formula; functional; remark; Φ_Bn [eV]
FeSi(110) with an In(110) overlayer; ML-r2SCAN+rVV10 with HSE06 band edges; this method failed a lab check; 0.8
I4/mmm TiAl3(112) on P4/nmm BiOF(001); ML-r2SCAN+rVV10 with HSE06 band edges; this method failed a lab check; 0.4
YSF(0001) with a LiZn(110) overlayer; ML-r2SCAN+rVV10 with HSE06 band edges; this method failed a lab check; 0.3
KAlF4(001) with a Mo3Ga(100) overlayer; ML-r2SCAN+rVV10 with HSE06 band edges; this method failed a lab check; 3.7
MgSb2O6(101) with an In(101) overlayer; ML-r2SCAN+rVV10 with HSE06 band edges; this method failed a lab check; 0.1
MgS(100) with a MoN(10-10) overlayer; ML-r2SCAN+rVV10 with HSE06 band edges; this method failed a lab check; 1.3
MgB7(011) with a Nb5Se4(110) overlayer; ML-r2SCAN+rVV10 with HSE06 band edges; this method failed a lab check; 1.2
TbPO4(100) with a Cd(0001) overlayer; ML-r2SCAN+rVV10 with HSE06 band edges; "this method failed a lab check; 4f levels left out"; 3.0
B6P(01-12) with a Nb(110) overlayer; ML-r2SCAN+rVV10 with HSE06 band edges; this method failed a lab check; 1.1
P63/mmc Nb4AlC3(0001) on Fm-3m Li3Sb(111); ML-r2SCAN+rVV10 with HSE06 band edges; this method failed a lab check; 0.1
Fm-3m Pt(111) on P-3m1 Zr2N2S(0001), fit 2; ML-r2SCAN+rVV10 with HSE06 band edges; this method failed a lab check; 0.3
Pmmn TaNi3(100) on Fm-3m Li3Sb(110), fit 3; ML-r2SCAN+rVV10 with HSE06 band edges; this method failed a lab check; 0.4
rhombohedral BaTiO3(11-20) with an Au(111) overlayer; ML-r2SCAN+rVV10 with HSE06 band edges; this method failed a lab check; 0.8
CdAs2O6(10-10) with a Hf2S(0001) overlayer; ML-r2SCAN+rVV10 with HSE06 band edges; this method failed a lab check; 0.2
YPO4(110) with a hexagonal NbN(10-11) overlayer; ML-r2SCAN+rVV10 with HSE06 band edges; this method failed a lab check; 2.5
CaF2(110) with a TiSe2(0001) overlayer; ML-r2SCAN+rVV10 with HSE06 band edges; this method failed a lab check; 5.6
GaP(111)B with an AlTi4N3(0001) overlayer; ML-r2SCAN+rVV10 with HSE06 band edges; this method failed a lab check; 1.2
BP(110) with a ZrTe5(010) overlayer; ML-r2SCAN+rVV10 with HSE06 band edges; this method failed a lab check; 1.1
K2Te(111) with a Pt(110) overlayer; ML-r2SCAN+rVV10 with HSE06 band edges; this method failed a lab check; 0.4
PrOI(001) with a W2B(001) overlayer; ML-r2SCAN+rVV10 with HSE06 band edges; "this method failed a lab check; 4f levels left out"; 1.2
SrH2(100) with a TbMg(100) overlayer; ML-r2SCAN+rVV10 with HSE06 band edges; "this method failed a lab check; 4f levels left out"; 1.0
I-4 Zr3Te(100) on Pm-3m CsHgF3(100); ML-r2SCAN+rVV10 with HSE06 band edges; this method failed a lab check; -0.3
MgO2H2(0001) with a NbRh3(111) overlayer; ML-r2SCAN+rVV10 with HSE06 band edges; this method failed a lab check; 3.6
Cu3VSe4(100) with a Ti5Si3(0001) overlayer; ML-r2SCAN+rVV10 with HSE06 band edges; this method failed a lab check; 0.6
Li2ZrF6(10-10) with a HgIn(01-12) overlayer; ML-r2SCAN+rVV10 with HSE06 band edges; this method failed a lab check; 2.2
La2O2Se(01-11) with a NiB(010) overlayer; ML-r2SCAN+rVV10 with HSE06 band edges; this method failed a lab check; 1.8
LaOF(001) with a RhSi(110) overlayer; ML-r2SCAN+rVV10 with HSE06 band edges; this method failed a lab check; 3.2
Zr3N4(101) with a Ta(110) overlayer; ML-r2SCAN+rVV10 with HSE06 band edges; this method failed a lab check; 0.1
Pnma IrGe(001) on F-43m CdSe(100); ML-r2SCAN+rVV10 with HSE06 band edges; this method failed a lab check; 0.2
cubic C(110) with a VN(100) overlayer, fit 2; ML-r2SCAN+rVV10 with HSE06 band edges; this method failed a lab check; 4.2
V2MoO8(010) with an YGe(001) overlayer; ML-r2SCAN+rVV10 with HSE06 band edges; this method failed a lab check; -0.2
P-6m2 NbN(10-10) on P3121 Te(10-10); ML-r2SCAN+rVV10 with HSE06 band edges; this method failed a lab check; 0.5